Properties predicted by machine learning for known or invented materials

Calculations on trigonal V2HfSrO8 (P-3m1) with ML-r²SCAN (remark: without LO-TO splitting) yield a top zone-centre optical mode of 991 cm⁻¹.